Throughout this document, values are a machine-learned model's estimates of what the named functional would produce, not calculations or measurements. Some random noise has been added.

Modelling Si (Fd-3m) containing C at an interstitial site attached to a vacancy whose nearest neighbours include three Ge with ML-HSE06, one finds that the trapping energy (energy released when the neutral cluster binds one more neutral interstitial) is about 5.4 eV.
The ML-r2SCAN number for the bulk-to-interface segregation energy of one Li atom in an interstitial position at the buried interface of ScAg (relaxed from COD 1509537)-covered SiGe(001) (remark: an idealized interface) is about -1.1 eV.
The ML-r2SCAN prediction for the work of separation after relaxation of an interface holding a sheet density of 4.0e14 P atoms per cm² between In(101) and NiSi(011) (MnP structure) (remark: not checked against measurements) is 1.16 J/m2.
With exchange and correlation described by ML-HSE06, the binding energy (cost of moving the two defects far apart, all species neutral) for one vanadium atom in place of a host Si atom immediately neighbouring the Cl_C substitutional defect in 4H-SiC is 2.02 eV.
Evaluating the interfacial work of separation (both surfaces relaxed, impurity retained by the one that binds it more strongly) for the Ag(111)-on-rock salt-type VN(001) interface carrying an amount of H equivalent to 0.33 ML (remark: not checked against measurements) with ML-r2SCAN gives about 0.98 J/m².
Here the relaxed separation work for the K(110)-on-Ni2Si(100) (Co2Si structure) interface carrying N at an areal density of 10.1 nm^-2 (remark: this method has passed no lab check, and failed one on pairs that react) is given by ML-r2SCAN+rVV10 as 1.2 J/m².
With the ML-r2SCAN functional, the bulk-to-interface segregation energy for a single H interstitial where Nb meets SiGe(110) (remark: an idealized interface) works out to -1.4 eV.
Next is germanium containing the N_Ge substitutional defect and an extra Cl atom between lattice sites as nearest neighbours, where ML-HSE06 puts the neutral-pair binding energy (positive when the pair is more stable than its separate neutral parts) at 1.91 eV.
Applied to an extra O atom between lattice sites and a single Cl interstitial in adjacent positions in the cubic BN lattice, ML-HSE06 gives the pair binding strength (energy by which the neutral pair lies below its separate neutral constituents) as about 2.50 eV.
In the ML-r2SCAN description of W(110) on rock salt-type HfC(001) with an amount of O equivalent to 1/4 ML where the two meet (remark: not checked against measurements), the separation energy per unit area (after relaxation, impurity kept on the side that minimizes the energy) is 1.9 J/m2.
System: the MgP3V complex in Si (Fd-3m); functional: ML-HSE06; full dissociation energy (cost of separating the cluster into a vacancy and individual dopants, all neutral): about 7.8 eV.
Property: stepwise interstitial binding energy; system: interstitial Na held at a vacancy whose nearest neighbours include one In in silicon (remark: all defects neutral); ML-HSE06 value: 1.8 eV.
For the relaxed work of separation (cost per unit area of detaching the film, with the impurity on the more favourable face) for In(101) on HfC(110) (rock salt structure) with a sheet density of 2.4e14 Cl atoms per cm² where the two meet (remark: not checked against measurements), the ML-r2SCAN value is 1.7 J/m2.
